Surrogate-model predictions

ML-r2SCAN+rVV10 gives P6/mmm LaGa2(0001) on Pa-3 PdAs2(111) a work of separation of 3.28 J/m².